Surrogate-model predictions

Crystal; Space group; System; Method; Migration barrier [eV]
zinc-blende SZn; F4̄3m, no. 216; migration of the Mo_Zn–V_Zn pair, neutral; ML-predicted r²SCAN; 1.85
hexagonal BN; P6₃/mmc, no. 194; Cuᵢ diffusion, +2 charge state; ML-r²SCAN; 0.29
θ-Al₂O₃; C2/m, no. 12; migration of the Cd_Al–V_Al pair, -4 charge state; ML-predicted r²SCAN; 2.51
orthorhombic N₂OSi₂; Cmc2₁, no. 36; Mnᵢ diffusion, +2 charge state; estimated r²SCAN; 0.39
CdTe; F-43m; Si migration by the interstitial mechanism, zinc-blende, charge 0; estimated r²SCAN; 0.55
β-Ga₂O₃; C2/m, no. 12; migration of the Br_O–V_O pair, +1 charge state; ML-estimated r²SCAN; 3.59
AlN; P63mc; S migration by the vacancy mechanism, wurtzite, on N's site, paired with a vacancy of N, charge 0; estimated r²SCAN; 5.14
zircon-type HfO₄Si; I4₁/amd, no. 141; Pᵢ diffusion, +1 charge state; ML-predicted r²SCAN; 1.17
rutile GeO₂; P4₂/mnm, no. 136; migration of the I_O–V_O pair, +1 charge state; surrogate r²SCAN; 3.83
LaAlO3; R-3c; Pd migration by the interstitial mechanism, rhombohedral, charge 0; ML-r²SCAN; 1.12
3C-CSi; F4̄3m, no. 216; migration of the Cu_Si–V_Si pair, +2 charge state; ML-estimated r²SCAN; 4.85
polar orthorhombic HfO₂; Pca2₁, no. 29; Pdᵢ diffusion, neutral; ML-estimated r²SCAN; 1.21
zircon-type O₄SiZr; I4₁/amd, no. 141; Nᵢ diffusion, +1 charge state; ML-estimated r²SCAN; 2
wurtzite GaN; P6₃mc, no. 186; Crᵢ diffusion, +4 charge state; estimated r²SCAN; 1.73
zinc-blende AsB; F4̄3m, no. 216; Cuᵢ diffusion, neutral; estimated r²SCAN; 0.95
GaP; F-43m; Pd migration by the interstitial mechanism, zinc-blende, charge 0; ML-r²SCAN; 0.44